# Output of a DFT surrogate for possibly hypothetical materials (not first-principles results)

Within ML-r2SCAN+rVV10, Fe2Ga3CaBa2Si4N3 in P4/mmm is found to have an ε_2 at 0.5 eV excluding the intraband (Drude) term of 15.5. Within ML-r2SCAN+U, Mo3BiCu6Sc6O23 in Cm (temperature: 300 K) is found to have a phonon thermal diffusivity of 1.02 mm²/s.